A fitted model's guesses for known or invented materials:

Calculations on 1L WSSe (S side down) supported on Cu (111) with ML-r2SCAN+rVV10 yield an unrelaxed separation energy per unit area of 0.84 J m⁻².
Calculations on monolayer SnSe2 on PdBi2 with ML-r2SCAN+rVV10 yield an unrelaxed separation energy per unit area of 0.54 J m⁻².
Calculations on monolayer SnS on Y(0001) with ML-r2SCAN+rVV10 yield an unrelaxed separation energy per unit area of 4.32 J m⁻².
Calculations on 1L PbI2 supported on Co (10-10) with ML-r2SCAN+rVV10 yield an unrelaxed separation energy per unit area of 0.58 J m⁻².
Calculations on 1L GaS supported on 1T-TaSe2 with ML-r2SCAN+rVV10 yield an unrelaxed separation energy per unit area of 0.26 J m⁻².
With ML-r2SCAN+rVV10, we obtain for monolayer α-In2Se3 (octahedral In down) on TiN(100) an unrelaxed separation energy per unit area of 1.04 J m⁻².
Calculations on 1L SnO supported on 1T-TaS2 with ML-r2SCAN+rVV10 yield an unrelaxed separation energy per unit area of 0.24 J m⁻².
With ML-r2SCAN+rVV10, we obtain for monolayer SnS on CoSi2(111) an unrelaxed separation energy per unit area of 0.79 J m⁻².
With ML-r2SCAN+rVV10, we obtain for 1L Bi2Se3 supported on Ag (110) an unrelaxed separation energy per unit area of 0.84 J m⁻².
Calculations on monolayer BiOBr on NiSi2(110) with ML-r2SCAN+rVV10 yield an unrelaxed separation energy per unit area of 0.29 J m⁻².
Calculations on 1L BiOI supported on Ir (110) with ML-r2SCAN+rVV10 yield an unrelaxed separation energy per unit area of 0.97 J m⁻².
With ML-r2SCAN+rVV10, we obtain for 1L Bi2Se3 supported on Ag (111) an unrelaxed separation energy per unit area of 0.78 J m⁻².
With ML-r2SCAN+rVV10, we obtain for 1L MoSi2N4 supported on Sn (100) an unrelaxed separation energy per unit area of 0.32 J m⁻².
With ML-r2SCAN+rVV10, we obtain for 1L WSSe (Se side down) supported on Sn (100) an unrelaxed separation energy per unit area of 0.39 J m⁻².
Calculations on 1L GeS supported on NbS2 with ML-r2SCAN+rVV10 yield an unrelaxed separation energy per unit area of 0.40 J m⁻².
Calculations on 1L WSi2N4 supported on Pd (110) with ML-r2SCAN+rVV10 yield an unrelaxed separation energy per unit area of 0.77 J m⁻².
With ML-r2SCAN+rVV10, we obtain for 1L Bi2Te3 supported on VTe2 an unrelaxed separation energy per unit area of 0.26 J m⁻².
With ML-r2SCAN+rVV10, we obtain for 1L α-In2Se3 (octahedral In down) supported on Ag (110) an unrelaxed separation energy per unit area of 0.91 J m⁻².
Calculations on monolayer MoTe2 on Mo(110) with ML-r2SCAN+rVV10 yield an unrelaxed separation energy per unit area of 1.59 J m⁻².
Calculations on monolayer PdSe2 on In(101) with ML-r2SCAN+rVV10 yield an unrelaxed separation energy per unit area of 0.63 J m⁻².
With ML-r2SCAN+rVV10, we obtain for 1L InSe supported on Re (0001) an unrelaxed separation energy per unit area of 2.33 J m⁻².
Calculations on 1L ZrS3 supported on Cu3Au (111) with ML-r2SCAN+rVV10 yield an unrelaxed separation energy per unit area of 1.08 J m⁻².
With ML-r2SCAN+rVV10, we obtain for 1L Bi2Se3 supported on NiSi2 (110) an unrelaxed separation energy per unit area of 0.42 J m⁻².
Calculations on 1L HfSe2 supported on RuO2 (110) with ML-r2SCAN+rVV10 yield an unrelaxed separation energy per unit area of 0.32 J m⁻².
Calculations on 1L WSSe (Se side down) supported on Al (111) with ML-r2SCAN+rVV10 yield an unrelaxed separation energy per unit area of 0.38 J m⁻².
Calculations on monolayer PdS2 on RhTe2 with ML-r2SCAN+rVV10 yield an unrelaxed separation energy per unit area of 0.32 J m⁻².
With ML-r2SCAN+rVV10, we obtain for monolayer MoS2 on RhTe2 an unrelaxed separation energy per unit area of 0.31 J m⁻².
With ML-r2SCAN+rVV10, we obtain for 1L ZrNCl supported on IrO2 (110) an unrelaxed separation energy per unit area of 0.33 J m⁻².
Calculations on monolayer SnS on As(0001) with ML-r2SCAN+rVV10 yield an unrelaxed separation energy per unit area of 0.34 J m⁻².
With ML-r2SCAN+rVV10, we obtain for 1L GaTe supported on AuAl2 (111) an unrelaxed separation energy per unit area of 0.44 J m⁻².
With ML-r2SCAN+rVV10, we obtain for 1L SnS supported on Sb (01-12) an unrelaxed separation energy per unit area of 0.43 J m⁻².
Calculations on monolayer BiOBr on Nb(110) with ML-r2SCAN+rVV10 yield an unrelaxed separation energy per unit area of 0.72 J m⁻².